Surrogate-model predictions

hafnium diboride (10-11) covered by niobium diselenide (0001)
functional: ML-r2SCAN+rVV10
ideal work of separation (W_sep): 1.3 J/m^2